{"compound": "Pt3V/ZrO2 interface", "method": "ML-r2SCAN", "remark": "a learned potential made the glass; this method failed a lab check", "effective metal work function [eV]": 4.73}
{"compound": "Fm-3m KCl(100) on P-3m1 Sm2O2S(01-11)", "method": "ML-r²SCAN+rVV10 with HSE06 band edges", "remark": "4f levels left out", "barrier height for holes going from KCl to Sm2O2S [eV]": -2.17}